Rough figures, taken from calculations and perturbed at random.

[approximate hybrid DFT (HSE06)] The migration energy barrier Em parallel to the (0 0 1) plane for Sn migration by the interstitial mechanism in WS2 (P63/mmc, bulk 2H, charge +2) (remark: r2SCAN's barrier changed by -0.31 eV from the smaller supercell to the larger, so it may not be converged in the cell's size) is about 0.7 eV.
The approximate hybrid DFT (HSE06) value of the energy barrier for migration along [0 1 0] for migration of the C interstitial in cubic Y2O3 (Ia-3, bixbyite, q = -2) is 1.7 eV.
Result for migration of the Mg interstitial in cubic Sc2O3 (Ia-3, bixbyite, q = +2) (remark: 1 of the search's elastic bands or relaxations gave no result, which could hide a lower path), approximate hybrid DFT (HSE06) level, E_mig for 3D diffusion: 1.96 eV.
Approximate DFT (r2SCAN) E_mig for 3D diffusion for migration of the Hf interstitial in cubic SiGe (F-43m, ordered zinc-blende, q = +1, unpaired electrons: 3) (remark: If the spin changes on the way, to 1 unpaired electrons, the barrier in r2SCAN could be as low as 1.88 eV; If the spin changes on the way, to 1 unpaired electrons, the barrier in HSE06 could be as low as 1.95 eV): about 2.57 eV.
When migration of the Ru interstitial in ZnO (q = +3, unpaired electrons: 1) (remark: The search reached its limit of time before it had tried every likely hop, so a lower path is likelier than usual) is treated with approximate hybrid DFT (HSE06), the E_mig for 3D diffusion is 1.8 eV.
Result for migration of the In interstitial in trigonal La2O3 (P-3m1, hexagonal, q = +1), approximate DFT (r2SCAN) level, migration energy barrier Em parallel to the (0 0 1) plane: 1.2 eV.
Question: For migration of the Mn interstitial in GaAs (q = +1, unpaired electrons: 4), what is the E_mig for 3D diffusion in approximate hybrid DFT (HSE06)? Answer: about 0.13 eV.
The approximate DFT (r2SCAN) E_mig for 3D diffusion for migration of the B interstitial in cubic ZnS (F-43m, zinc-blende, q = -1) is about 0.7 eV.
[approximate DFT (r2SCAN)] The E_mig for 3D diffusion for Ni migration by the vacancy mechanism in ZrN (Fm-3m, rock-salt, on Zr's site, paired with a vacancy of Zr) is about 2.28 eV.
Question: For P migration by the interstitial mechanism in Ge (Fd-3m, diamond-cubic, charge +1), what is the E_mig for 3D diffusion in approximate hybrid DFT (HSE06)? Answer: about 0.29 eV.
For migration of the As interstitial in Ge (q = +1), we find the approximate hybrid DFT (HSE06) E_mig for 3D diffusion to be about 0.0 eV.
Within approximate hybrid DFT (HSE06), the energy barrier for migration along [0 1 0] for diffusion of the F_O-V_O complex in monoclinic Al2O3 (C2/m, θ-phase, q = +1) (remark: At the highest saddle the closed shell isn't the lowest electronic state) comes to about 3.97 eV.
Going by approximate hybrid DFT (HSE06), the migration energy barrier Em parallel to the (1 0 0) plane for diffusion of the Cl_O-V_O complex in monoclinic ZrO2 (P21/c, monoclinic, q = +3) should be about 1.96 eV.
For Ge migration by the vacancy mechanism in GaAs (F-43m, zinc-blende, on Ga's site, paired with a vacancy of Ga, charge -2), the E_mig for 3D diffusion at the approximate hybrid DFT (HSE06) level of theory is about 2.54 eV.
